{"compound": "Co₄(C₂O₄)(AsO₄)₂·2H₂O", "space_group": "No. 14", "method": "ML-r2SCAN+U+rVV10", "effective mass of electrons [m_e]": 4.6}
{"compound": "tungsten (W)", "space_group": "No. 223", "system": "dilute solid solution of indium", "method": "ML-r2SCAN meta-GGA", "heat of solution ΔH_sol from the pure element [eV]": 1.91}
{"compound": "monolayer MoTe2 on Ni(100)", "method": "ML-r2SCAN+rVV10", "rigid work of separation [J/m²]": 1.54}
{"compound": "Ba₃GeTe₃S", "space_group": "No. 141", "method": "ML-r2SCAN+rVV10", "bulk modulus [GPa]": 33.4}
{"compound": "GaZn2Al2", "space_group": "Immm", "method": "ML-r2SCAN+rVV10", "estimated electronic band gap [eV]": 0.00}
{"compound": "boron phosphide (BP)", "space_group": "No. 186", "system": "oxygen-on-phosphorus substitution", "method": "ML-DD-RSH-CAM", "remark": "further charges may be stable", "(0/1-) charge transition level above the VBM [eV]": 1.59}
{"compound": "ML MoS₂/amorphous YScO₃ interface", "method": "ML-r2SCAN with hybrid band edges", "remark": "a learned potential made the glass; this method failed a lab check", "conduction-band offset ΔE_c (YScO₃ relative to MoS₂) [eV]": 3.33}
{"compound": "amorphous 77.9MgO-19.5SiO₂-2.6Ta₂O₅ (mol%)", "method": "ML-HSE06 hybrid DFT", "remark": "a learned potential made the glass", "estimated electronic gap counting tail states [eV]": 4.94}
{"compound": "BiPO4", "space_group": "Pnma", "system": "(100) surface, from the bulk band edges", "method": "ML-r2SCAN meta-GGA", "ionization energy [eV]": 6.98}
{"compound": "Ba₃MgNb₂O₉(101̄2) contacted by rock-salt NbN(100), fit 2", "method": "ML-r2SCAN+rVV10 with HSE06 band edges", "remark": "this method failed a lab check", "barrier height Φ_Bn [eV]": 0.19}
{"compound": "a-As₃₁Al₁₂Se₅₇", "method": "ML-r2SCAN+D3", "remark": "a learned potential made the glass", "estimated band gap excluding tail states [eV]": 1.72}
{"compound": "Mn8CoAu2Se18", "space_group": "R-3m", "method": "ML-r2SCAN+rVV10", "ΔH_f [eV/atom]": -0.55}